Surrogate-model predictions for materials that may not exist.

ML-r²SCAN predicts that Ac3In2Ca4 (C2/m) has an elastic constant C12 of 19 GPa.
ML-r²SCAN gives Sc3PtO (Cmcm) an elastic constant C12 of 93 GPa.
ML-r²SCAN predicts that ZrV8C2O3 (P312) has an elastic constant C12 of 142 GPa.
ML-r²SCAN gives Ca2Au4ZnSi3 (P-4m2) an elastic constant C12 of 53 GPa.